Values estimated by a neural network for possibly hypothetical materials (not calculations):

Formula & Space group & Case & Functional & Result \\
\hline
BaCoCuAl₅ & #44 & - & ML-r²SCAN & Poisson ratio 0.19 \\
SrIn₂CN₄ & #121 & - & ML-r²SCAN & estimated least direct gap 1.5 eV \\
Ta7Mn5 & Cmmm & - & ML-r²SCAN & absorption of a small sphere in water (400 to 700 nm) 7.7 μm²/μm³ \\
La₃Y₆ScIn₂ & #107 & - & ML-r²SCAN & least unscreened plasma energy over polarisations 1.3 eV \\
GdAuO₃ & #57 & (0 1 1) surface plane & ML-r²SCAN & estimated gap at face 1.6 eV \\
YScCr₂Si₂C & #8 & - & ML-r²SCAN & longitudinal sound speed 6.9 km/s \\
Pd (110)/Pb₂ZrTiO₆ (100) [perovskite (110)] & - & - & ML-r²SCAN+rVV10 & interface dipole 0.3 eV \\
RuSi4P4 & P1 & - & ML-r²SCAN & highest polar longitudinal frequency 536 cm-1 \\